# Properties predicted by machine learning for materials that may not exist

Calculations on Sc_i migration in GaScP2 (space group #115) (ion charge: 3, path: the easiest) with ML-HSE06 on a learned potential's paths yield a migration energy of 0.9 eV.